Surrogate-model predictions

BeO in P6<sub>3</sub>mc, No. 186, interstitial Ta diffusion, wurtzite, 3+ charge state
functional: surrogate hybrid DFT (HSE06)
migration barrier: 1.84 eV

SiC in P63mc, Na migration by the vacancy mechanism, 4H, on Si's site, paired with a vacancy of Si, charge +1
functional: estimated DFT (r2SCAN)
migration barrier: 4.44 eV